Note: every value here is a machine-learned estimate of the named method's result; none was calculated or measured. Some random noise has been added.

Here the dopant segregation energy (best interface site relative to the semiconductor interior, negative if the interface is preferred) for one Sn atom in place of a host Si atom at the boundary between Si(111) and a film of V3Ge (relaxed from COD 1538974) (remark: an idealized interface) is given by ML-predicted r2SCAN as -0.18 eV.
For one Mn atom in an interstitial position and substitutional Sc on the Si site side by side in SiC (F-43m), the pair stabilization energy (energy saved by combining two neutral defects into a neutral complex) expected from ML-predicted HSE06 is 2.52 eV.
For the neutral binding energy (referenced to the two isolated neutral defects, positive if pairing is favoured) of the nearest-neighbour configuration of Ni at an interstitial site and one In atom in place of a host Ca atom in fluorite CaF2, ML-predicted HSE06 yields about 0.75 eV.
The segregation energy per dopant atom for an interstitial Li atom at an interface site in the YGa2 (relaxed from COD 1523117)/Si(001) stack (remark: an idealized interface), according to ML-predicted r2SCAN, is -0.6 eV.
Checked the ML-predicted HSE06 defect-pair binding energy for the O-on-Si substitution and a single Hf interstitial on neighbouring sites in SiGe, ordered as zinc blende (the real alloy is random) (remark: all defects neutral) and got 3.28 eV.
Question: For the first-neighbour pair formed by substitutional La on the Ti site and a single Li interstitial in anatase TiO2, what is the binding energy (drop in energy from two distant neutral defects to one neutral pair) in ML-predicted HSE06? Answer: 3.2 eV.
Q: What is the ML-predicted r2SCAN interface segregation energy for a single Sc interstitial sitting between the Sn film and the Si(111) surface (remark: an idealized interface)? A: -1.8 eV.
Modelling an interstitial C atom at the Ge(111) face beneath a layer of Zr3Si2 (remark: an idealized interface) with ML-predicted r2SCAN, one finds that the interface segregation energy is about -3.14 eV.
